ML estimates for real and hypothetical materials:

Au-Zn compound AuZn₃ (space group Pmmn), (001) facet by ML-r²SCAN → surface energy 0.79 J/m²
glassy Si₀.₉₇Ca₀.₀₃OxNy (N/(N+O) = 0.5) by ML-r2SCAN+rVV10 (remark: a learned potential made the glass) → formation energy -1.92 eV/atom
barium magnesium manganese oxide Ba₃MgMn₂O₈ (space group P4̄m2) by ML-r²SCAN → mean electron mass 2.32 electron masses
β-Al₁.₅In₀.₂₅Ga₀.₂₅O₃/β-AlInₓGa₁₋ₓO₃ (x = 0.25) heterostructure grown on β-Al₀.₇₅In₀.₅Ga₀.₇₅O₃(2̄01) by an ML model of a dielectric-dependent hybrid with spin–orbit coupling (remark: this method failed a lab check) → electron barrier from the first layer into the second -0.36 eV